Within ML-HSE06, C3H6KNO5 in P21/c, No. 14 is found to have a predicted energy gap of 5.89 eV.

Within ML-HSE06, Zn2Si2AsP3 in C2, No. 5 is found to have a predicted energy gap of 1.88 eV.

SrSc2Si2O8 in C2/c, No. 15 was studied in ML-HSE06, where its predicted energy gap equals 6.32 eV.

Within ML-HSE06, Tl2Ce4O11 in P21/c is found to have a predicted energy gap of 3.00 eV.

K4SiS4 in P42/nmc was studied in ML-HSE06, where its predicted energy gap equals 4.05 eV.

K2Hg(SeO3)2 in R-3m, No. 166 was studied in ML-HSE06, where its predicted energy gap equals 3.74 eV.

C13H11NO3S in P-1, No. 2 was studied in ML-HSE06, where its predicted energy gap equals 3.72 eV.

C13H17ClN4O3 in P-1, No. 2 was studied in ML-HSE06, where its predicted energy gap equals 3.51 eV.

Cd2AlPN4 in Pmn21 was studied in ML-HSE06, where its predicted energy gap equals 2.59 eV.

Within ML-HSE06, C16H19BrN2O2 in P21, No. 4 is found to have a predicted energy gap of 4.47 eV.

Ca2GaSnN in P21/m was studied in ML-HSE06, where its predicted energy gap equals 0.16 eV.

TiVO3 in Cmcm, No. 63 was studied in ML-HSE06, where its predicted energy gap equals 1.49 eV.

Within an ML model of an optimally tuned hybrid with spin-orbit coupling, Lu2HfO4Se in R-3m, No. 166 is found to have a predicted energy gap of 3.68 eV.

SrNaCuTe2 in Pnma, No. 62 was studied in ML-HSE06+D3, where its predicted energy gap equals 1.89 eV.

Cs5Pd7Sc5Te19 in P3m1, No. 156 was studied in ML-HSE06, where its predicted energy gap equals 0.00 eV.

Within ML-HSE06, CsPaBr6 in R-3m, No. 166 is found to have a predicted energy gap of 3.26 eV.